At the ML-r²SCAN+rVV10 level, a Ti5Te4(110) [I4/m]/InSiTe3(0001) [P-31m] junction shows an interface dipole of -0.71 eV.
According to ML-r²SCAN+rVV10, Fm-3m Au(111) on F-43m BAs(100) has an interface dipole of 0.05 eV.
According to ML-r²SCAN+rVV10, Fm-3m LaBi(100) on R-3c GaF3(10-14) has an interface dipole of -2.83 eV.
According to ML-r²SCAN+rVV10, a Ba5Nb4O15(0001) [P-3m1]/ZnO(0001)A [P6_3mc] junction has an interface dipole of -1.69 eV.
According to ML-r²SCAN+rVV10, a Ba2ZnN2(001) [I4/mmm]/Ga2AsP(100) [P-4m2] [zincblende (110)] junction has an interface dipole of -2.68 eV.
According to ML-r²SCAN+rVV10, I4/mmm Cs2HgO2(101) on Fd-3m Ge(100) has an interface dipole of -2.87 eV.
At the ML-r²SCAN+rVV10 level, a ZnP2(001) [P4_32_12]/Cu3AsS4(010) [Pmn2_1] junction, fit 2 shows an interface dipole of -0.51 eV.
According to ML-r²SCAN+rVV10, a Cu(110) [Fm-3m]/SnS(100) [Pnma] junction, fit 2 has an interface dipole of 0.64 eV.
According to ML-r²SCAN+rVV10, a Ti5Al2C3(0001) [R-3m]/BiAlO3(11-20) [R3c] junction has an interface dipole of 0.29 eV.
According to ML-r²SCAN+rVV10, a Ta2O5(110) [C2/c]/Na2O(110) [Fm-3m] junction has an interface dipole of 2.21 eV.
According to ML-r²SCAN+rVV10, an InGa3N4(010) [Cm] [wurtzite (11-20)]/SnO(100) [Pnma] junction has an interface dipole of 0.55 eV.
According to ML-r²SCAN+rVV10, Im-3m Nb(110) on Cmcm BaPdS2(110) has an interface dipole of 1.63 eV.
At the ML-r²SCAN+rVV10 level, a Ti(0001) [P6_3/mmc]/CaSnO3(0001) [R-3] junction shows an interface dipole of 4.23 eV.
At the ML-r²SCAN+rVV10 level, an AgInSe2(101) [I-42d]/GaN(11-20) [P6_3mc] junction shows an interface dipole of 0.24 eV.
According to ML-r²SCAN+rVV10, a PbSe(110) [Fm-3m]/Al2O3(100) [C2/m] junction has an interface dipole of -0.10 eV.
At the ML-r²SCAN+rVV10 level, a TiN(100) [Fm-3m]/Sr2PdO3(001) [Immm] junction shows an interface dipole of 0.51 eV.
At the ML-r²SCAN+rVV10 level, a Cd(0001) [P6_3/mmc]/PbS(100) [Fm-3m] junction shows an interface dipole of 0.25 eV.
At the ML-r²SCAN+rVV10 level, Fm-3m Cu(110) on Imm2 SrSi6N8(100) shows an interface dipole of -0.59 eV.
According to ML-r²SCAN+rVV10, a CoPt(001) [P4/mmm]/MgBe2N2(0001) [P-3m1] junction has an interface dipole of 1.31 eV.
At the ML-r²SCAN+rVV10 level, a CsAu(110) [Pm-3m]/RbAlF4(001) [P4/mbm] junction shows an interface dipole of 0.93 eV.
According to ML-r²SCAN+rVV10, I4/mmm TiAl3(001) on F-43m InAs(110) has an interface dipole of -0.12 eV.
At the ML-r²SCAN+rVV10 level, a Ti3Al(10-10) [P6_3/mmc]/PbF2(110) [Fm-3m] junction shows an interface dipole of 0.22 eV.
According to ML-r²SCAN+rVV10, a MgH2(101) [P4_2/mnm]/SrSe(100) [Fm-3m] junction has an interface dipole of 0.72 eV.
At the ML-r²SCAN+rVV10 level, a LaCu2(10-10) [P6/mmm]/Sc2S3(001) [Fddd] junction shows an interface dipole of -0.56 eV.